Within ML-r2SCAN with HSE06 band edges, As on Zr's site in ZrPtSn (space group F-43m) (remark: further charges may be stable) is found to have a (+1/0) thermodynamic transition level above the valence band edge of 0.88 eV.
Within ML-DFT-r2SCAN, YNi3Ge2 (space group C2/m) is found to have a predicted bandgap energy of 0.00 eV.
the junction between MgS₁₋ₓSeₓ (x = 0.5) and AlSb grown on InP(001) was studied in ML-HSE06 + SOC (remark: this method failed a lab check), where its ΔE_v (MgS₀.₅Se₀.₅ relative to AlSb) equals -2.49 eV.
the junction between InₓGa₁₋ₓN (x = 0.3125) and InₓGa₁₋ₓN (x = 0.1875) grown on GaN(0001) was studied in ML-HSE06 + SOC (remark: this method failed a lab check), where its ΔE_c (In₀.₁₈₇₅Ga₀.₈₁₂₅N relative to In₀.₃₁₂₅Ga₀.₆₈₇₅N) equals 0.31 eV.
Within ML-r2SCAN+rVV10, MnSbS₂Cl (space group Pnma) (remark: without LO-TO splitting) is found to have a highest phonon wavenumber at q = 0 (without LO–TO splitting) of 337 cm^-1.
Within ML-DFT-r2SCAN, a (12-1) slab of Y₂B₉P₃ (space group P2₁/m) is found to have a work function Φ of 4.21 eV.
Y₆Nb₃In₂PtS₇ (space group R-3m) was studied in ML-DFT-r2SCAN, where its plasma frequency ω_p equals 2.37 eV.
1L ZrNCl on a HfSiS electrode was studied in ML-r2SCAN+rVV10 with HSE06 band edges (remark: this method failed a lab check), where its φ_Bn equals 0.30 eV.